Machine-learning estimates, not calculations

Calculations on the HfRu (110)/MgB2 (10-11) interface with surrogate r²SCAN+rVV10 yield an ideal work of separation of 3.75 J/m2.

Calculations on P4/mbm Nb3Si2(100) on P63/mmc Tc(10-10) with surrogate r²SCAN+rVV10 yield an ideal work of separation of 4.57 J/m2.

With surrogate r²SCAN+rVV10, we obtain for the ZrNi3 (0001)/Ac (111) interface an ideal work of separation of 2.82 J/m2.

With surrogate r²SCAN+rVV10, we obtain for the NbB (111)/PdCoO2 (01-12) interface an ideal work of separation of 3.14 J/m2.

With surrogate r²SCAN+rVV10, we obtain for the TiSi2 (010) (Fddd)/Nb3B2 (100) interface an ideal work of separation of 4.19 J/m2.

Calculations on Im-3m Ta(100) on Pnma ZrPtGe(001) with surrogate r²SCAN+rVV10 yield an ideal work of separation of 4.25 J/m2.

With surrogate r²SCAN+rVV10, we obtain for the SiC (110) (F-43m)/HfS3 (001) interface an ideal work of separation of 0.79 J/m2.

Calculations on the Ba2CaWO6 (101)/rhombohedral InSe (0001) interface with surrogate r²SCAN+rVV10 yield an ideal work of separation of 0.38 J/m2.

Calculations on LiCl (110) with an Os (0001) overlayer with surrogate r²SCAN+rVV10 (remark: this method failed a lab check: a work of adhesion's change between two substrates) yield an ideal work of separation of 0.66 J/m2.

Calculations on the PtSn2 (110)/CuAu (001) interface with surrogate r²SCAN+rVV10 yield an ideal work of separation of 2.31 J/m2.

With surrogate r²SCAN+rVV10, we obtain for the Sr2NBr (10-14)/AgInSe2 (110) interface an ideal work of separation of 0.78 J/m2.

Calculations on the CaTiO3 (100)/trigonal SiO2 (10-11) interface with surrogate r²SCAN+rVV10 yield an ideal work of separation of 1.99 J/m2.

Calculations on the SrGa4 (112)/Li (110) interface with surrogate r²SCAN+rVV10 yield an ideal work of separation of 1.42 J/m2.

With surrogate r²SCAN+rVV10, we obtain for the Ni (111)/Ca3AsN (110) interface (remark: this method failed a lab check: work of separation) an ideal work of separation of 1.54 J/m2.

With surrogate r²SCAN+rVV10, we obtain for the CaO2 (001)/TlBr (110) interface an ideal work of separation of 0.43 J/m2.

Calculations on the TiTe2 (0001)/Gd2BiO2 (001) interface with surrogate r²SCAN+rVV10 yield an ideal work of separation of 1.83 J/m2.

With surrogate r²SCAN+rVV10, we obtain for the LuS (100)/Ca3SiO (100) interface (remark: this method failed a lab check: work of separation) an ideal work of separation of 0.65 J/m2.

With surrogate r²SCAN+rVV10, we obtain for the Si (110)/RbNdO2 (10-14) interface an ideal work of separation of 0.91 J/m2.

Calculations on the CuAu (110)/Ni5Ge3 (100) interface with surrogate r²SCAN+rVV10 yield an ideal work of separation of 2.83 J/m2.

With surrogate r²SCAN+rVV10, we obtain for the W2C (010)/Ca2Al2O5 (010) interface (remark: this method failed a lab check: work of separation) an ideal work of separation of 2.41 J/m2.

With surrogate r²SCAN+rVV10, we obtain for the hexagonal GaN (11-20)/WO3 (001) interface an ideal work of separation of 0.75 J/m2.

With surrogate r²SCAN+rVV10, we obtain for the TaO2 (101)/FeAl6 (001) interface an ideal work of separation of 1.83 J/m2.

With surrogate r²SCAN+rVV10, we obtain for Pm-3m LaMg(100) on I4/mmm Mn2Au(110) an ideal work of separation of 2.19 J/m2.

With surrogate r²SCAN+rVV10, we obtain for the NiS (10-11)/Zr2InN (0001) interface an ideal work of separation of 3.99 J/m2.